Machine-learning estimates, not calculations

ZrSiO<sub>4</sub> (I4<sub>1</sub>/amd), V<sub>Si</sub>-Mg<sub>Zr</sub> pair by ML-estimated HSE06 hybrid DFT → association energy (energy released on pairing) for Mg<sub>Zr</sub><sup>0</sup> + V<sub>Si</sub><sup>0</sup> -> (Mg<sub>Zr</sub>–V<sub>Si</sub>)<sup>0</sup> 1.43 eV
wurtzite AlN (P6<sub>3</sub>mc), N<sub>i</sub>-Zn<sub>Al</sub> pair by estimated HSE06 hybrid DFT → association energy (energy released on pairing) for Zn<sub>Al</sub><sup>-</sup> + N<sub>i</sub><sup>0</sup> -> (Zn<sub>Al</sub>–N<sub>i</sub>)<sup>-</sup> 0.32 eV
hexagonal BN, Mn<sub>i</sub>-Co<sub>i</sub> pair by surrogate HSE06 hybrid DFT → association energy (energy released on pairing) for Co<sub>i</sub><sup>+</sup> + Mn<sub>i</sub><sup>+</sup> -> (Co<sub>i</sub>–Mn<sub>i</sub>)<sup>2+</sup> -0.59 eV
quartz (SiO<sub>2</sub>) (P3<sub>2</sub>21), Si<sub>i</sub>-P<sub>O</sub> pair by ML-predicted HSE06 hybrid DFT → association energy (energy released on pairing) for neutral defects 3.33 eV
α-quartz GeO2 (P3121), Cl on O's site next to interstitial N by ML-estimated HSE06 hybrid DFT → association energy (energy released on pairing) for Cl<sub>O</sub><sup>+</sup> + N<sub>i</sub><sup>-</sup> -> (Cl<sub>O</sub>–N<sub>i</sub>)<sup>0</sup> 1.63 eV
B1 MgO, Cu<sub>i</sub>-Cr<sub>i</sub> pair by ML-estimated HSE06 hybrid DFT → association energy (energy released on pairing) for Cr<sub>i</sub><sup>0</sup> + Cu<sub>i</sub><sup>+</sup> -> (Cr<sub>i</sub>–Cu<sub>i</sub>)<sup>+</sup> 0.71 eV
monoclinic ZrO<sub>2</sub> (P2<sub>1</sub>/c), Nb<sub>Zr</sub>-I<sub>O</sub> pair by ML-HSE06 hybrid DFT → association energy (energy released on pairing) for I<sub>O</sub><sup>3+</sup> + Nb<sub>Zr</sub><sup>+</sup> -> (I<sub>O</sub>–Nb<sub>Zr</sub>)<sup>4+</sup> -0.29 eV
β-Ga<sub>2</sub>O<sub>3</sub> (C2/m), Li<sub>i</sub>-Nb<sub>Ga</sub> pair by ML-estimated HSE06 hybrid DFT → association energy (energy released on pairing) for Nb<sub>Ga</sub><sup>2+</sup> + Li<sub>i</sub><sup>+</sup> -> (Nb<sub>Ga</sub>–Li<sub>i</sub>)<sup>3+</sup> -0.66 eV
wurtzite ZnO (P63mc), C on O's site next to Ca on Zn's site by ML-estimated HSE06 hybrid DFT → association energy (energy released on pairing) for C<sub>O</sub><sup>4+</sup> + Ca<sub>Zn</sub><sup>0</sup> + h⁺ -> (C<sub>O</sub>–Ca<sub>Zn</sub>)<sup>5+</sup> 0.7 eV
cubic diamond (C), Li<sub>i</sub>-Cu<sub>i</sub> pair by surrogate HSE06 hybrid DFT → association energy (energy released on pairing) for Cu<sub>i</sub><sup>+</sup> + Li<sub>i</sub><sup>+</sup> -> (Cu<sub>i</sub>–Li<sub>i</sub>)<sup>2+</sup> -0.47 eV
cubic In<sub>2</sub>O<sub>3</sub>, Cr<sub>i</sub>-Ag<sub>In</sub> pair by ML-predicted HSE06 hybrid DFT → association energy (energy released on pairing) for Ag<sub>In</sub><sup>-</sup> + Cr<sub>i</sub><sup>2+</sup> -> (Ag<sub>In</sub>–Cr<sub>i</sub>)<sup>+</sup> 3.14 eV
ZrHfO<sub>4</sub> (Pc), Sc<sub>Zr</sub>-Be<sub>Hf</sub> pair, an ordered alloy by ML-predicted HSE06 hybrid DFT → association energy (energy released on pairing) for Be<sub>Hf</sub><sup>2-</sup> + Sc<sub>Zr</sub><sup>-</sup> -> (Be<sub>Hf</sub>–Sc<sub>Zr</sub>)<sup>3-</sup> -0.16 eV
HfO2 (Pca21), F on O's site next to In on Hf's site by ML-estimated HSE06 hybrid DFT → association energy (energy released on pairing) for neutral defects 5.48 eV
tetragonal SnO, Sb<sub>Sn</sub>-As<sub>Sn</sub> pair by ML-HSE06 hybrid DFT → association energy (energy released on pairing) for E<sub>F</sub> at the VBM -0.12 eV
wurtzite GaN (P63mc), Cd on Ga's site next to Y on Ga's site by ML-HSE06 hybrid DFT → association energy (energy released on pairing) for Cd<sub>Ga</sub><sup>-</sup> + Y<sub>Ga</sub><sup>0</sup> -> (Cd<sub>Ga</sub>–Y<sub>Ga</sub>)<sup>-</sup> 0.01 eV
HfSiO<sub>4</sub> (I4<sub>1</sub>/amd), Nb<sub>Hf</sub>-C<sub>Hf</sub> pair by ML-HSE06 hybrid DFT → association energy (energy released on pairing) for E<sub>F</sub> at midgap 0.53 eV
4H-SiC (P6<sub>3</sub>mc), V<sub>C</sub>-Ga<sub>C</sub> pair by surrogate HSE06 hybrid DFT → association energy (energy released on pairing) for Ga<sub>C</sub><sup>-</sup> + V<sub>C</sub><sup>2+</sup> -> (Ga<sub>C</sub>–V<sub>C</sub>)<sup>+</sup> 2.1 eV
cubic Y<sub>2</sub>O<sub>3</sub> (Ia-3), K<sub>i</sub>-Ca<sub>Y</sub> pair by ML-predicted HSE06 hybrid DFT → association energy (energy released on pairing) for neutral defects 5.38 eV
anatase TiO<sub>2</sub> (I4<sub>1</sub>/amd), Ni<sub>i</sub>-C<sub>i</sub> pair by ML-predicted HSE06 hybrid DFT → association energy (energy released on pairing) for C<sub>i</sub><sup>4+</sup> + Ni<sub>i</sub><sup>+</sup> -> (C<sub>i</sub>–Ni<sub>i</sub>)<sup>5+</sup> -0.37 eV
cubic CdTe, Br<sub>Te</sub>-B<sub>Cd</sub> pair by ML-predicted HSE06 hybrid DFT → association energy (energy released on pairing) for B<sub>Cd</sub><sup>+</sup> + Br<sub>Te</sub><sup>+</sup> + 2 e⁻ -> (B<sub>Cd</sub>–Br<sub>Te</sub>)<sup>0</sup> 0.03 eV
zinc-blende InP (F-43m), Zn<sub>In</sub>-Fe<sub>In</sub> pair by ML-estimated HSE06 hybrid DFT → association energy (energy released on pairing) for Fe<sub>In</sub><sup>0</sup> + Zn<sub>In</sub><sup>-</sup> + h⁺ -> (Fe<sub>In</sub>–Zn<sub>In</sub>)<sup>0</sup> 0.22 eV
2H-WSe<sub>2</sub>, Ta<sub>W</sub>-Nb<sub>W</sub> pair by estimated HSE06 hybrid DFT → association energy (energy released on pairing) for Nb<sub>W</sub><sup>-</sup> + Ta<sub>W</sub><sup>-</sup> + h⁺ -> (Nb<sub>W</sub>–Ta<sub>W</sub>)<sup>-</sup> -0.2 eV
zinc-blende GaAs (F-43m), interstitial H next to interstitial Li by estimated HSE06 hybrid DFT → association energy (energy released on pairing) for H<sub>i</sub><sup>-</sup> + Li<sub>i</sub><sup>+</sup> -> (H<sub>i</sub>–Li<sub>i</sub>)<sup>0</sup> 0.8 eV
hexagonal La<sub>2</sub>O<sub>3</sub>, Ni<sub>i</sub>-K<sub>La</sub> pair by estimated HSE06 hybrid DFT → association energy (energy released on pairing) for K<sub>La</sub><sup>2-</sup> + Ni<sub>i</sub><sup>2+</sup> -> (K<sub>La</sub>–Ni<sub>i</sub>)<sup>0</sup> 1.01 eV